ML-r2SCAN with HSE06 band edges gives selenium replacing niobium (Se(Nb)) in barium metaniobate in Pbam, no. 55 (growth conditions giving the lowest defect formation energy) (remark: further charges may be stable) a formation energy with Fermi level in mid gap of 0.78 eV.

ML-r2SCAN with HSE06 band edges predicts that a V2C/InAlP2(001) Schottky junction (remark: this method failed a lab check) has an electron barrier of 1.02 eV.

ML-r2SCAN+rVV10 gives CuCrSe in Pbca a formation energy of -0.27 eV/atom.

ML-r2SCAN+rVV10 gives Nb2SiS10 in P2_12_12, no. 18 a bulk modulus of 20.4 GPa.

ML-DFT (r2SCAN) gives glassy Al25Sr8.3B8.3O58.3 (remark: a learned potential made the glass) a static dielectric constant of 8.1.

ML-DFT (r2SCAN) predicts that Ca3AcNb3V4S18O4 in P2_12_12_1, no. 19 has a formation energy of -1.73 eV/atom.

ML-hybrid DFT (HSE06) predicts that C10H12N2O10Zn2 in P2_1/c, no. 14 has an estimated band gap of 4.65 eV.

an ML model of the study of adsorption in HSE06 (starting from r2SCAN's structures) gives La2Rh2Ir5 (11-26) in R-3m, no. 166 an adsorption energy of CH3 by HSE06 of 0.06 eV.